Within ML-r²SCAN+U+rVV10, HfGa₂ReMo₆O₁₆ in P2₁/c, #14 is found to have an elastic shear modulus of 71 GPa.
KGa2PO6 in Cmcm was studied in ML-r²SCAN+rVV10, where its elastic shear modulus equals 33 GPa.